compound; symmetry; system; theory; surface energy [J/m²]
HfSnSb; P4/nmm; (100) surface; ML-DFT-r2SCAN; 1.17
CsY3Hf5N9; P3m1; (11-20) slab; ML-r2SCAN+rVV10; 1.83